Estimated by a model fitted to DFT

zinc-blende GaAs, 1NN complex of the Be-on-Ga substitution with As substituting for Ga / surrogate HSE06 / binding energy of the neutral pair: 1.16 eV
h-BN, Na on the B site next to a H interstitial / estimated HSE06 / E_B (neutral): 5.48 eV
wurtzite ZnO, C_O-F_O complex / surrogate HSE06 / binding energy (attraction positive) for C_O(+4) + F_O(+1) → C_O–F_O(+5): -1.47 eV
orthorhombic Si2N2O, 1NN complex of substitutional K on the Si site with Si occupying one N site / surrogate HSE06 / binding energy for all-neutral constituents: 4.97 eV
zinc-blende GaP (F-43m), nearest-neighbor pair of tantalum at a gallium site and hafnium replacing a gallium atom / ML-estimated HSE06 / neutral binding energy: 0.57 eV
baddeleyite-type HfO2, silicon replacing an oxygen atom next to the oxygen vacancy / ML-estimated HSE06 / binding energy of the complex formed via Si_O(-2) + v_O(-1) → Si_O–v_O(-3): 0.4 eV
diamond cubic Si (Fd-3m), extra Na atom between lattice sites immediately neighbouring Co at an interstitial site / ML-HSE06 / pair binding energy at total charge +1: 0.11 eV
germanium, P_Ge-Zn_Ge pair / ML-HSE06 / Fermi-level-dependent binding energy at mid-gap: 0.9 eV
α-Al2O3, nearest-neighbour configuration of Zn on the Al sublattice and substitutional Be on the Al site / ML-HSE06 / energy released by the reaction Be_Al(+1) + Zn_Al(0) → Be_Al–Zn_Al(+1): 0.5 eV
β-Si3N4, nearest-neighbor pair of Zr at a Si site and S in place of one N atom / ML-HSE06 / defect-pair binding energy for S_N(-1) + Zr_Si(-2) → S_N–Zr_Si(-3): 0.37 eV
β-Ga2O3 (C2/m), As in place of one Ga atom paired with Li at a Ga site / estimated HSE06 / pair binding energy (As_Ga(0) + Li_Ga(-2) → As_Ga–Li_Ga(-2)): 0.23 eV
rutile GeO2, Zn_Ge-Zr_Ge pair / surrogate HSE06 / binding energy for Zn_Ge(-2) + Zr_Ge(0) → Zn_Ge–Zr_Ge(-2): 0.2 eV
α-GaN, carbon substituting for gallium paired with an iron interstitial / surrogate HSE06 / binding energy evaluated at the valence band's top: 0.53 eV
α-quartz SiO2, nearest-neighbour configuration of Li at an interstitial site and As occupying one Si site / surrogate HSE06 / charge-neutral pair binding energy: 4.89 eV
hexagonal La2O3, Mg atom occupying a La site paired with substitutional Ta on the La sublattice / estimated HSE06 / binding energy with pair and constituents neutral: 4.03 eV
rock-salt MgO, Na_Mg-Ni_i pair / surrogate HSE06 / complex binding energy with E_F at the conduction band's bottom: 0.23 eV
zinc-blende InP, La on In's site next to interstitial H / ML-predicted HSE06 / neutral-state association energy: 0.27 eV
monoclinic ZrO2, Se replacing an O atom paired with the O vacancy / ML-predicted HSE06 / defect-pair binding energy for Se_O(+4) + v_O(+2) → Se_O–v_O(+6): -0.64 eV
rutile TiO2, P at an O site beside a Cl_O substitution / ML-predicted HSE06 / binding energy at E_F = the host's own trapped hole's level: -0.52 eV
4H-SiC, Be-on-C substitution and substitutional B on the Si site on neighbouring sites / estimated HSE06 / binding energy of the complex formed via B_Si(-1) + Be_C(+1) → B_Si–Be_C(0): 1.93 eV
wurtzite AlN, complex of a Sn_Al substitution and a C interstitial / ML-HSE06 / binding energy associated with Sn_Al(+1) + C_i(+2) → Sn_Al–C_i(+3): -1.08 eV
bixbyite In2O3 (Ia-3), Mg on In's site next to interstitial Co / surrogate HSE06 / energy released by the reaction Mg_In(-1) + Co_i(+1) → Mg_In–Co_i(0): 0.72 eV
bulk 2H-WS2, iron interstitial paired with a potassium interstitial / ML-predicted HSE06 / binding energy (positive if they attract) (Fermi level at the valence band's top): -0.65 eV
zinc-blende ZnTe, K replacing a Zn atom beside C substituting for Zn / surrogate HSE06 / charge-neutral pair binding energy: 1.53 eV
zinc-blende AlAs, single Ge atom replacing Al as a nearest neighbour of La on the Al sublattice / ML-predicted HSE06 / pair binding energy for a Fermi level at the conduction band's bottom: 0.08 eV
HfZrO4 (Pc), extra Mn atom between lattice sites directly beside Ga on the Zr sublattice, an ordered alloy / ML-estimated HSE06 / binding energy (attraction positive) for Ga_Zr(0) + Mn_i(+4) → Ga_Zr–Mn_i(+4): 1.71 eV
diamond, As on C's site next to interstitial Be / ML-HSE06 / E_B (neutral): 0.92 eV
cuprite (Cu2O), Cl at an O site paired with a Fe atom occupying a Cu site / estimated HSE06 / stabilization energy of the pair in Cl_O(+1) + Fe_Cu(+1) → Cl_O–Fe_Cu(+2): -0.6 eV
rutile SnO2 (P42/mnm), complex of the Zn_Sn substitutional defect and Mg at a site normally held by Sn at nearest-neighbour separation / ML-predicted HSE06 / neutral binding energy: 1.54 eV
cubic Y2O3 (Ia-3), single Hf atom replacing Y directly beside a single I atom replacing O / ML-predicted HSE06 / neutral complex dissociation energy: 1.34 eV
InGaZnO4 (P2/m), substitutional Al on the Zn sublattice next to B on the In site, an ordered alloy / ML-estimated HSE06 / binding energy (positive if they attract) (Fermi level at the valence band's top): -0.17 eV
zinc-blende ZnS (F-43m), Y_Zn substitution next to a vacancy on the S site / ML-estimated HSE06 / neutral-state association energy: 1.71 eV